Estimates for ideal, clean interfaces

Formula; Method; Remark; Interfacial work of separation [J/m2]
orthorhombic TiSi(110)/rhombohedral ZnSnF₆(01-12); ML-r2SCAN+rVV10; this method failed a lab check: work of separation; 0.84
Ce(111)/VB(111) interface; ML-r2SCAN+rVV10; this method has passed no lab check, and failed one on pairs that react; 3.33
K(110)/KBr(110) interface; ML-r2SCAN+rVV10; this method failed a lab check: a work of adhesion's change between two substrates; 0.27
Pm-3m LaPb3(100) on Fm-3m PbF2(111); ML-r2SCAN+rVV10; this method failed a lab check: work of separation; 0.93